Estimates for ideal, clean interfaces

Q: What does estimated r²SCAN+rVV10 give for L12 ScRh₃(100) on a cubic calcium(111) substrate?
A: The work of interfacial separation is 3.16 J/m2.

Q: What does estimated r²SCAN+rVV10 give for Pa-3 PdAs2(100) on Fm-3m Al(100)?
A: The work of interfacial separation is 1.7 J/m2.